According to ML-r2SCAN+rVV10, Sc2S3 (001) (Fddd) grown on SrAu2O4 (110) (I41/a) (remark: this method failed a lab check) has a work of separation of 1.71 J/m².
According to ML-r2SCAN+rVV10, Li2PdO2 (011) (Immm) grown on MgGeN2 (100) (Pna21) (remark: this method failed a lab check) has a work of separation of 1.87 J/m².
According to ML-r2SCAN+rVV10, RbI (100) (Fm-3m) grown on MgTa2O6 (101) (P42/mnm) (remark: this method failed a lab check) has a work of separation of 0.49 J/m².
According to ML-r2SCAN+rVV10, I41/a BaWO4(001) on I41md TaAs(001) (remark: this method failed a lab check) has a work of separation of 2.32 J/m².
At the ML-r2SCAN+rVV10 level, PdHg (111) (P4/mmm) grown on InGaP2 (112) (P-4m2) [zincblende (110)] (remark: this method failed a lab check) shows a work of separation of 1.44 J/m².
According to ML-r2SCAN+rVV10, Pd7Se2 (10-1) (P21/c) grown on CsPbF3 (100) (Pm-3m) (remark: this method failed a lab check) has a work of separation of 0.62 J/m².
According to ML-r2SCAN+rVV10, AlNbO4 (110) (C2/m) grown on AgGaS2 (103) (I-42d) (remark: this method failed a lab check) has a work of separation of 0.79 J/m².
According to ML-r2SCAN+rVV10, Mg2SiO4 (101) (Pnma) grown on VIr3 (100) (Pm-3m) (remark: this method failed a lab check) has a work of separation of 2.25 J/m².
At the ML-r2SCAN+rVV10 level, RbTmO2 (0001) (R-3m) grown on Al2O3 (01-12) (R-3c) (remark: this method failed a lab check) shows a work of separation of 0.22 J/m².
At the ML-r2SCAN+rVV10 level, Dy2O3 (110) (Ia-3) grown on YPtSb (110) (F-43m) (remark: this method failed a lab check) shows a work of separation of 1.24 J/m².
According to ML-r2SCAN+rVV10, LiBr (100) (Fm-3m) grown on Si3Ge (210) (P-4m2) [diamond structure (310)] (remark: this method failed a lab check) has a work of separation of 0.37 J/m².
According to ML-r2SCAN+rVV10, Ti2O (0001) (P-3m1) grown on AlN (11-20) (P63mc) (remark: this method failed a lab check) has a work of separation of 3.05 J/m².
According to ML-r2SCAN+rVV10, TiGe2 (010) (Fddd) grown on YOF (0001) (R-3m) (remark: this method failed a lab check) has a work of separation of 0.41 J/m².
At the ML-r2SCAN+rVV10 level, Nb3Ge (110) (Pm-3n) grown on La2SiO5 (100) (P21/c) (remark: this method failed a lab check) shows a work of separation of 1.76 J/m².
According to ML-r2SCAN+rVV10, GdGaO3 (100) (Pnma) grown on LiBr (110) (Fm-3m) (remark: this method failed a lab check) has a work of separation of 1.01 J/m².
At the ML-r2SCAN+rVV10 level, ZrSi (010) (Cmcm) grown on GeSb2Te4 (0001) (R-3m) (remark: this method failed a lab check) shows a work of separation of 0.68 J/m².
According to ML-r2SCAN+rVV10, In (001) (I4/mmm) grown on ScN (100) (Fm-3m) (remark: this method failed a lab check) has a work of separation of 0.88 J/m².
According to ML-r2SCAN+rVV10, YSi (001) (Cmcm) grown on ScSb (100) (Fm-3m), coincidence cell 2 (remark: this method failed a lab check) has a work of separation of 1.22 J/m².
According to ML-r2SCAN+rVV10, Ta2AlC (0001) (P63/mmc) grown on RuSe2 (100) (Pa-3) (remark: this method failed a lab check) has a work of separation of 3.38 J/m².
According to ML-r2SCAN+rVV10, P4/mmm K2PtCl4(100) on Fd-3m Ge(100), fit 2 (remark: this method failed a lab check) has a work of separation of 0.21 J/m².
According to ML-r2SCAN+rVV10, ZnF2 (100) (P42/mnm) grown on V2O5 (001) (P21/m) (remark: this method failed a lab check) has a work of separation of 0.22 J/m².
At the ML-r2SCAN+rVV10 level, RbH (110) (Fm-3m) grown on Ba3SiO5 (112) (I4/mcm) (remark: this method failed a lab check) shows a work of separation of 0.74 J/m².
According to ML-r2SCAN+rVV10, GaAs (110) (F-43m) grown on Pd (100) (Fm-3m) (remark: this method failed a lab check) has a work of separation of 2.78 J/m².
According to ML-r2SCAN+rVV10, LiZnN (110) (F-43m) grown on SrCN2 (11-20) (R-3m), coincidence cell 2 (remark: this method failed a lab check) has a work of separation of 1.05 J/m².
At the ML-r2SCAN+rVV10 level, W (110) (Im-3m) grown on TiCoSb (110) (F-43m) (remark: this method failed a lab check) shows a work of separation of 4.33 J/m².
At the ML-r2SCAN+rVV10 level, Fm-3m Cu(100) on R-3 In6WO12(12-3-1), fit 2 (remark: this method failed a lab check) shows a work of separation of 1.41 J/m².
According to ML-r2SCAN+rVV10, MgF2 (100) (P42/mnm) grown on Gd2Ti2O7 (110) (Fd-3m) (remark: this method failed a lab check) has a work of separation of 0.72 J/m².
According to ML-r2SCAN+rVV10, Li2O (111) (Fm-3m) grown on Ge (100) (Fd-3m), coincidence cell 2 (remark: this method failed a lab check) has a work of separation of 0.53 J/m².
At the ML-r2SCAN+rVV10 level, PbTiO3 (100) (P4mm) grown on AlAs (110) (F-43m), coincidence cell 2 (remark: this method failed a lab check) shows a work of separation of 1.02 J/m².
At the ML-r2SCAN+rVV10 level, Rb2TeCl6 (110) (Fm-3m) grown on Si (110) (Fd-3m) (remark: this method failed a lab check) shows a work of separation of 0.95 J/m².
According to ML-r2SCAN+rVV10, Nb4N5 (001) (I4/m) grown on Sr2PdO3 (001) (Immm) (remark: this method failed a lab check) has a work of separation of 1.37 J/m².
At the ML-r2SCAN+rVV10 level, Zn (0001) (P63/mmc) grown on Ba2HfS4 (110) (I4/mmm) (remark: this method failed a lab check) shows a work of separation of 0.54 J/m².